Estimates only: a machine-learned model predicted what each named method would give, and no value below is a calculation or measurement. Some random noise has been added.

Turning to C occupying one Ge site at the boundary between Ge (100) and a film of SiO₂ (remark: an idealized interface; a learned potential made the glass), the estimated r²SCAN dopant segregation energy amounts to -0.5 eV.
Based on estimated r²SCAN, the interface segregation energy (lowest-energy interface site minus semiconductor bulk site) for an interstitial Fe atom in the interfacial region of AuAl₂ (fluorite type)/SiGe (100) (remark: an idealized interface) is estimated at -2.1 eV.
The table lists the estimated r²SCAN interface segregation energy for the C_i defect sitting between the Zr₀.₇La₀.₃O₁.₈₅ film and the Si (100) surface (remark: an idealized interface; a learned potential made the glass) as about -1.13 eV.
According to estimated r²SCAN, the interfacial segregation energy (energy at the preferred interface site, taking the semiconductor interior as zero) for the Zn_Ge substitutional defect at the plane of contact between ZrGe₂ (C49) and Ge (110) (remark: an idealized interface) equals -0.4 eV.
